interface between Ca3Au and GaP(110) by ML-r2SCAN with HSE06 band edges (remark: this method failed a lab check) => electron injection barrier 1.06 eV
WB2(10-12) (P63/mmc) on a CaGeN2(110) (I-42d) substrate by ML-r2SCAN+rVV10 (remark: this method failed a lab check) => work of separation 2.46 J/m2
amorphous Ba oxide by ML-r2SCAN meta-GGA (remark: a learned potential made the glass) => estimated band gap E_g including band-tail states 2.50 eV
Ge3H6ClN3O4 [Cmc21] by ML-r2SCAN+rVV10 => ΔE_f -0.92 eV per atom
SrRuIrO6 [P312], O and Sr on each other's sites, charge: 0 by ML-r2SCAN meta-GGA => antisite pair formation energy (nearby sites) 6.27 eV
In0.4375Al0.3125Ga0.25P/GaAs heterojunction, coherently strained to (110)-oriented In0.25Al0.75P by ML-HSE06 + spin-orbit coupling (remark: this method failed a lab check) => valence band offset E_v(In0.4375Al0.3125Ga0.25P) − E_v(GaAs) -0.71 eV
(0001)-oriented Bi2PbTe3 surface [P-3m1, trigonal] by ML-r2SCAN+rVV10 => work function 4.65 eV
(001)-oriented Th4Ba2N13 surface [Pmmm, orthorhombic] by ML-r2SCAN meta-GGA => work function 2.04 eV
Ba3Sn2O2 [P21/m], neutral O vacancy, O-rich by ML-r2SCAN meta-GGA => E_f 5.25 eV
(134)-oriented Au3La2Sb surface [Pmm2, orthorhombic] by ML-r2SCAN meta-GGA => work function 3.44 eV
GaTiHf2 [P4/mmm, tetragonal] by ML-GGA-PBEsol => bulk resistivity at room temperature 65 micro-ohm cm
(100)-oriented InTiHf4 surface [C2/m, monoclinic] by ML-r2SCAN meta-GGA => surface energy σ 1.80 J/m2
RuIn2O6 [P321, trigonal] by ML-r2SCAN meta-GGA => estimated VBM–CBM gap 0.00 eV
PdTaTe2 [P21/c, monoclinic] by ML-r2SCAN+rVV10 => bulk modulus K 40.1 GPa
Si1−xGex (x = 0.84375)/Si1−xSnx (x = 0.125) heterojunction, coherently strained to (110)-oriented Si0.25Ge0.75 by ML-HSE06 + spin-orbit coupling (remark: this method failed a lab check) => valence band offset E_v(Si0.15625Ge0.84375) − E_v(Si0.875Sn0.125) 0.33 eV
ZrSiTe4 [Cmc21, orthorhombic] by ML-r2SCAN and r2SCAN+rVV10 => clamped-ion dielectric permittivity ε(∞) 12.8
I4/mcm TiSb2(112) on Pnma LaYO3(100) by ML-r2SCAN+rVV10 with HSE06 band edges (remark: this method failed a lab check) => electron injection barrier 2.65 eV
AlTaO4(010) (Pbcn) on a HfSiO4(101) (I41/amd) substrate by ML-r2SCAN+rVV10 (remark: this method failed a lab check) => work of separation 1.89 J/m2
CdHgSe2 [I-42d], (102) surface by ML-r2SCAN meta-GGA => work function 5.19 eV
AuLaBaTeSe2 [Cmcm, orthorhombic], substitutional Zr impurity at the La site (Zr(La)) by ML-HSE06 hybrid DFT (remark: further charges may be stable) => (0/−1) charge transition level above the VBM 1.64 eV
trigonal potassium hexafluorogermanate, substitutional S impurity at the F site (S(F)) by ML-r2SCAN with HSE06 band edges (remark: further charges may be stable) => (+1/0) charge transition level above the VBM 3.57 eV
interface between ErAu2 and ZnO(000-1) by ML-r2SCAN meta-GGA => interfacial energy γ -2.19 J/m2
(01-12)-oriented Ti4HfS8 surface [R-3m, rhombohedral] by ML-RPBE => RPBE ΔE_ads(*H) 0.20 eV
(10-2)-oriented C8H8Zn2Si8 surface [P21/c, monoclinic], from the bulk band edges by ML-r2SCAN+rVV10 => IP 5.11 eV